Estimates, from a fitted model

For each compound: ML-estimated band gap [eV]; ML-estimated formation enthalpy [eV/atom]; ML-estimated θ_D [K]; ML-estimated melting point [kelvins]
La₂Al₃ZnSnH₁₃: 2.42, -0.29, 400, 900
Ba₇H₈As₂O₁₆: 4.73, -2.21, 280, 1200
MoSe₁.₁Sb₀.₉ (P6₃/mmc): 0.71, -0.45, 260, 1400
Ga0.58In0.42As: 0.83, -0.35, 280, 1200
Cs0.99Rb0.01Bi3Se5: 0.43, -0.53, 150, 1000
ZnS₀.₉₈Te₀.₀₂: 3.52, -1.05, 340, 1900
ClPSr₂: 2.16, -1.91, 270, 1700
Cs₄Rb₃Bi₉S₁₇: 1.35, -0.74, 180, 1000
Ba₄Y₆O₁₃: 5.24, -3.59, 400, 2300
NiHg₃O₄: 1.86, -0.67, 180, 1000